Machine-learning estimates, not calculations

{"formula": "TiRe (100) (Pm-3m) on a TbTe (100) (Fm-3m) substrate", "xc": "ML-r²SCAN+rVV10", "work of interfacial separation [J m⁻²]": 2.71}
{"formula": "Ba2CaWO6 (112) (I4/m) on a Ca3WO6 (10-1) (P2_1/c) substrate", "xc": "ML-r²SCAN+rVV10", "work of interfacial separation [J m⁻²]": 2.81}